Crystal & Symmetry & Case & Functional & Remark & Result \\
\hline
Sr2MgBiSb & #36 & Mg vacancy (V_Mg), in the growth that favours it most & ML-r2SCAN+rVV10 with HSE06 band edges & further charges may be stable & E_form (EF at midgap) 1.1 eV \\
PbHf0.25Ti0.75O3/PbTiO3 on SrHf0.25Ti0.75O3(001) & - & - & an ML model of a dielectric-dependent hybrid + spin-orbit coupling & this method failed a lab check & valence band offset of PbHf0.25Ti0.75O3 with respect to PbTiO3 -0.1 eV \\
junction between gallium arsenide and aluminum antimonide grown on GaAs(001) & - & - & ML-HSE06 + spin-orbit coupling & this method failed a lab check & conduction band offset of AlSb with respect to GaAs 0.0 eV \\
Sr5Mn8ZnSiO18 & #6 & - & ML-HSE06 & - & estimated band-gap energy 2.5 eV \\
AlSmTeO6 & #163 & - & ML-r2SCAN & - & electron effective mass 0.6 m_0 \\
TbAuNi & Imma & - & ML-r2SCAN, quasi-harmonic to first order & - & r2SCAN-calculated average linear thermal expansivity at room temperature 13 ×10⁻⁶ K⁻¹ \\
platinic oxide & #164 & Si-on-Pt substitution (Si_Pt) & an ML model of the study of a defect (r2SCAN+rVV10, against HSE06's band edges) & further charges may be stable & defect formation energy at mid-gap under the most favorable growth conditions 1.9 eV \\
CdSiN2 & #33 & Pt-on-Si substitution (Pt_Si) & an ML model of the study of a defect (r2SCAN, against HSE06's band edges) & further charges may be stable & defect formation energy at mid-gap under the most favorable growth conditions 7.0 eV \\
a-Te0.73Se0.24Ge0.03 & - & - & ML-r2SCAN+D3 & a learned potential made the glass & estimated gap without tail states 0.9 eV \\
LiSr6La2V3O16 & #8 & - & ML-r2SCAN+U & - & bulk modulus B 118 GPa \\
RbBa3Bi4Sb3H6O24 & #2 & - & ML-r2SCAN & - & electron effective mass 0.8 m_0 \\
Sr2AuPaS5 & #2 & - & ML-r2SCAN+rVV10 & - & formation energy per atom -1.8 eV/atom \\
a-As0.36Te0.32S0.21Se0.11 & - & - & ML-r2SCAN+rVV10 & a learned potential made the glass & density ρ 4.6 g/cm^3 \\
film of iron monostannide on c-BN(001) & - & - & ML-r2SCAN with HSE06 band edges & this method failed a lab check & n-type barrier height 3.2 eV \\
Zn3CrN4 & #121 & - & ML-r2SCAN & - & estimated band-gap energy 1.1 eV \\
Nb in the Co matrix (T = 600 K) & - & - & ML-r2SCAN & - & GB segregation free energy -0.5 eV \\